Surrogate-model predictions

Formula  Symmetry  System  Functional  Result
4H-silicon carbide  -  sodium–titanium complex (Na_i–Ti_Si)  ML-estimated HSE  binding energy (positive if they attract) (Ti_Si(0) + Na_i(+1) → Ti_Si–Na_i(+1)) 0.35 eV
monoclinic HfO2  P21/c  Lu on Hf's site next to interstitial Fe  ML-predicted HSE  binding energy (positive if they attract) (Lu_Hf(-1) + Fe_i(+2) → Lu_Hf–Fe_i(+1)) 0.69 eV
Si2N2O  Cmc21  Ge on Si's site next to interstitial K  surrogate HSE  binding energy (positive if they attract) (Fermi level at mid-gap) 0.19 eV
2H-MoS2  P63/mmc  Cl on S's site next to interstitial Cu  estimated HSE  binding energy (positive if they attract) (Cl_S(+1) + Cu_i(+1) → Cl_S–Cu_i(+2)) -0.35 eV
α-Al2O3  R-3c  C on Al's site next to interstitial vanadium (V, which isn't a vacancy)  ML-estimated HSE  binding energy (positive if they attract) (C_Al(0) + vanadium_i(+1) → C_Al–vanadium_i(+1)) 3.25 eV
diamond cubic silicon  Fd-3m  chromium–bismuth complex (Cr_i–Bi_Si)  ML-HSE  binding energy (positive if they attract) (Fermi level at mid-gap) -0.27 eV
monoclinic zirconium dioxide  -  tungsten–indium complex (W_Zr–In_Zr)  surrogate HSE  binding energy (positive if they attract) (In_Zr(-1) + W_Zr(+2) → In_Zr–W_Zr(+1)) 0.6 eV
wurtzite zinc oxide  -  nickel–tin complex (Ni_i–Sn_Zn)  ML-predicted HSE  binding energy (positive if they attract) (Sn_Zn(+2) + Ni_i(+2) → Sn_Zn–Ni_i(+4)) -1.96 eV
c-indium(III) oxide  -  vanadium interstitial complexed with a tungsten-on-indium substitution  estimated HSE  binding energy (positive if they attract) (W_In(+3) + vanadium_i(+1) + e⁻ → W_In–vanadium_i(+3)) -0.26 eV
2H-WS2  P63/mmc  Mg on W's site next to a vacancy of S  ML-estimated HSE  binding energy (positive if they attract) (Fermi level at the conduction band's bottom) 0.2 eV
wurtzite AlN  P63mc  Li on Al's site next to interstitial N  ML-predicted HSE  binding energy (positive if they attract) (between neutral defects) 3.68 eV
β-silicon nitride  P6_3/m  boron–silver complex (B_Si–Ag_Si)  estimated HSE  binding energy (positive if they attract) (Fermi level at mid-gap) -0.42 eV
zinc-blende GaAs  F-43m  interstitial Be next to interstitial vanadium (V, which isn't a vacancy)  surrogate HSE  binding energy (positive if they attract) (Be_i(+2) + vanadium_i(0) → Be_i–vanadium_i(+2)) 0.49 eV
rutile titanium dioxide  P4_2/mnm  vacancy–tellurium complex (V_O–Te_O)  surrogate HSE  binding energy (positive if they attract) (Te_O(0) + v_O(0) → Te_O–v_O(0)) 0.44 eV
diamond (carbon)  -  hydrogen–beryllium complex (H_i–Be_i)  ML-estimated HSE  binding energy (positive if they attract) (Fermi level at the valence band's top) -0.18 eV
α-quartz SiO2  P3221  Ca on Si's site next to interstitial Na  estimated HSE  binding energy (positive if they attract) (Ca_Si(-2) + Na_i(+1) → Ca_Si–Na_i(-1)) 2.64 eV
diamond-cubic germanium  -  zinc–sulfur complex (Zn_Ge–S_Ge)  ML-predicted HSE  binding energy (positive if they attract) (S_Ge(+2) + Zn_Ge(-2) → S_Ge–Zn_Ge(0)) 1.73 eV
h-boron nitride  -  nickel–silver complex (Ni_i–Ag_B)  surrogate HSE  binding energy (positive if they attract) (Ag_B(-1) + Ni_i(0) → Ag_B–Ni_i(-1)) 3.23 eV
rock-salt magnesium oxide  -  carbon–gallium complex (C_i–Ga_Mg)  ML-estimated HSE  binding energy (positive if they attract) (Ga_Mg(+1) + C_i(-1) → Ga_Mg–C_i(0)) 1.19 eV
cubic Sc2O3  Ia-3  Hf on Sc's site next to Y on Sc's site  ML-estimated HSE  binding energy (positive if they attract) (Hf_Sc(-1) + Y_Sc(0) → Hf_Sc–Y_Sc(-1)) 0.23 eV
InGaZnO4  P2/m  Al on Zn's site next to Na on Ga's site, an ordered alloy  ML-predicted HSE  binding energy (positive if they attract) (Al_Zn(+1) + Na_Ga(-1) → Al_Zn–Na_Ga(0)) 0.57 eV
zinc-blende ZnS  F-43m  Al on Zn's site next to interstitial Mn  ML-estimated HSE  binding energy (positive if they attract) (Al_Zn(+1) + Mn_i(+1) → Al_Zn–Mn_i(+2)) -0.34 eV
2H-tungsten diselenide  -  tin–phosphorus complex (Sn_W–P_Se)  ML-predicted HSE  binding energy (positive if they attract) (P_Se(0) + Sn_W(0) → P_Se–Sn_W(0)) 0.21 eV
HfZrO4  Pc  I on O's site next to a vacancy of Zr, an ordered alloy  surrogate HSE  binding energy (positive if they attract) (between neutral defects) 7.67 eV